Crystal & Symmetry & Case & Method & Remark & Result \\
\hline
Nb$_{6}$C$_{5}$ on a Si(100) substrate & - & - & ML-r²SCAN & - & interface energy per unit area 1.3 J m⁻² \\
Cu$_{3}$Au(111) deposited on YPO$_{4}$(100) & - & - & ML-r²SCAN+rVV10 with HSE06 band edges & - & Φ$_{Bn}$ 3.8 eV \\
orthorhombic LuLiO$_{2}$(001) slab & Pnma & - & ML-r²SCAN+U+rVV10 & - & γ$_{surf}$ 1.3 J m⁻² \\
Li2AgAu2 & P4/mbm & - & ML-r²SCAN & - & ħω_p 5.8 eV \\
monoclinic HgAg$_{2}$SiTe$_{2}$Se$_{2}$ & C2 & - & ML-r²SCAN+rVV10 & - & ΔH$_{f}$ -0.2 eV atom⁻¹ \\
CaTaF7 & P21/m & (001) surface, from the bulk band edges & ML-r²SCAN & - & IP 10.4 eV \\
monoclinic MgSiSbAs & Cc & antimony-site vacancy (VSb) & ML-DD-RSH-CAM & further charges may be stable & E(0/-) - E$_{VBM}$ 0.7 eV \\
orthorhombic Ru$_{3}$ScSi$_{2}$ & Cccm & - & ML-r²SCAN+rVV10 & - & incompressibility 211 GPa \\
Nb2In2C & P63/mmc & Nb and In on each other's sites, charge: 0 & ML-r²SCAN & - & site-exchange energy for two neighboring atoms 3.6 eV \\
monoclinic Ti$_{4}$Hf$_{3}$Ba$_{4}$P$_{6}$O$_{33}$ & C2/c & - & ML-r²SCAN & - & CBM effective mass 9 m_0 \\
cubic Pd$_{2}$La$_{2}$O$_{7}$ & Fd$\bar{3}$m & - & ML-r²SCAN & - & hole effective mass 2.5 m_0 \\
V4WCr3 & Pmmm & - & ML-r²SCAN & - & incompressibility 150 GPa \\
LaGaO3/LaAl0.75Y0.25O3 on PbZr0.25Sn0.75O3(001) & - & - & an ML model of a dielectric-dependent hybrid + spin-orbit coupling & this method failed a lab check & valence band offset (LaGaO$_{3}$ relative to LaAl$_{0.75}$Y$_{0.25}$O$_{3}$) 0.0 eV \\
Fddd Sc2Te3(001) on Fd-3m Bi2Sn2O7(110) & - & - & ML-r²SCAN+rVV10 with HSE06 band edges & - & valence band offset (Sc$_{2}$Te$_{3}$ relative to Bi$_{2}$Sn$_{2}$O$_{7}$) 2.9 eV \\
P4/mmm TiAl(001) on P41212 RuAs4(100), fit 2 & - & - & ML-r²SCAN+rVV10 with HSE06 band edges & this method failed a lab check & Φ$_{Bn}$ 0.6 eV \\
monolayer SnO on W(110) & - & - & ML-r²SCAN+rVV10 with HSE06 band edges & this method failed a lab check & Φ$_{Bn}$ 1.7 eV \\